Approximate values: calculated results with some random noise added.

Evaluating the metastable (+/0) thermodynamic transition level above the valence band edge for H_i-Ge_Al in wurtzite aluminum nitride (P63mc) with approximate HSE06 gives 1.92 eV.
Approximate HSE06 predicts the metastable (-/2-) thermodynamic transition level above the valence band edge for Ba on Hf's site next to Ti on Hf's site in monoclinic HfO2 (P21/c) to be 1.7 eV.
Modelling Sr on La's site next to Sr on La's site in hexagonal La2O3 (P-3m1) (remark: the host may rearrange around Sr_La–Sr_La(0)) with approximate r²SCAN, one finds that the metastable (0/-) thermodynamic transition level above the valence band edge is 0.0 eV.
In the case of F on O's site next to Ge on Y's site in cubic Y2O3 (Ia-3), the metastable (2-/3-) thermodynamic transition level above the valence band edge from approximate HSE06 is about 5.66 eV.
According to approximate HSE06, the metastable (+/0) thermodynamic transition level above the valence band edge for V_P-Zn_In in zinc-blende indium(III) phosphide equals 0.48 eV.
The entry for Sr on Hf's site next to W on Hf's site in HfZrO4 (Pc, an ordered alloy) (remark: the host may rearrange around Sr_Hf–W_Hf(+2)) records the approximate r²SCAN metastable (2+/+) thermodynamic transition level above the valence band edge as -0.38 eV.
